Estimates for ideal, clean interfaces

ML-predicted r²SCAN+rVV10 run on Pm-3m CoAl(110) on Im-3m Li(111) finished: W_sep = 2.1 J m-2
ML-predicted r²SCAN+rVV10 run on Pm-3m ScF3(100) on Pnma LaYO3(100) finished: W_sep = 1.6 J m-2
ML-predicted r²SCAN+rVV10 run on rock-salt ThP(100)/FeB-type ZrGe(110) finished: W_sep = 1.6 J m-2
ML-predicted r²SCAN+rVV10 run on orthorhombic RbO(001)/rhombohedral Al2O3(0001) finished: W_sep = 1.1 J m-2
ML-predicted r²SCAN+rVV10 run on hexagonal Nb4AlC3(0001)/cubic CdTe(111)B (remark: this method failed a lab check: work of separation) finished: W_sep = 2.6 J m-2
ML-predicted r²SCAN+rVV10 run on tetragonal Hf5Te4(110)/rhombohedral SnSb2Te4(0001) (remark: this method failed a lab check: work of separation) finished: W_sep = 0.6 J m-2
ML-predicted r²SCAN+rVV10 run on Pmmn Ag3Sn(100) on P6/mmm TaB2(0001) finished: W_sep = 3.4 J m-2
ML-predicted r²SCAN+rVV10 run on P6/mmm BaAg5(11-21) on P-31m Ta2N(10-10) finished: W_sep = 2.3 J m-2